Approximate values from a learned model (not first-principles results):

With ML-r²SCAN, we obtain for AlZnGa2Fe4 (Immm) a modulus of rigidity of 62 GPa.
With ML-r2SCAN+rVV10, we obtain for BaSr5Te3S3 (P-1) a modulus of rigidity of 26.1 GPa.
Calculations on CaFeTiO4 (P4122) with ML-r2SCAN+U yield a modulus of rigidity of 49 GPa.
Calculations on Zr2CuGe4 (Amm2) with ML-r²SCAN yield a modulus of rigidity of 78 GPa.
Calculations on AlTaS4 (P-421m) with ML-r2SCAN+rVV10 yield a modulus of rigidity of 25.5 GPa.
With ML-r²SCAN, we obtain for GdNi2Cd (Pmma) a modulus of rigidity of 39.1 GPa.
Calculations on Sr5La2Se2S6 (P-3m1) with ML-r2SCAN+rVV10 yield a modulus of rigidity of 31.1 GPa.
With ML-r2SCAN+rVV10, we obtain for Ag2PtMoTe6 (P3m1) a modulus of rigidity of 18.1 GPa.